Estimated by a model fitted to DFT

Compound, Theory, Remark, Work of separation [J/m²]
TaB(010) (Cmcm)/ScGe2(021) (Cmcm) stack, estimated r2SCAN+rVV10, -, 4.1
YCo5(0001) (P6/mmm)/PbS(100) (Fm-3m) stack, estimated r2SCAN+rVV10, this method failed a lab check: work of separation, 2
LaRu2(100) (Fd-3m)/HoHg(110) (Pm-3m) stack, estimated r2SCAN+rVV10, -, 2.9
LaH2(111) (Fm-3m)/Na2S(111) (Fm-3m) stack, estimated r2SCAN+rVV10, this method failed a lab check: work of separation, 0.3